{"formula": "Ba8P3NBr4", "sg": "R-3m", "xc": "ML-r2SCAN+rVV10", "ΔHf [eV/atom]": -1.7}
{"formula": "monoclinic Cd6OTe5", "sg": "C2/m, No. 12", "xc": "ML-DFT-HSE06", "ΔHf [eV/atom]": -0.5}
{"formula": "tetragonal SrHCl(001) deposited on tetragonal AlInP2(100) [zincblende (110)]", "xc": "ML-r2SCAN+rVV10 with HSE06 band edges", "valence band discontinuity ΔEv (positive if higher in SrHCl) [eV]": -1.6}
{"formula": "monoclinic Sn4AsSeS2", "sg": "P2/m, No. 10", "xc": "ML-r2SCAN+rVV10", "estimated Eg [eV]": 0.0}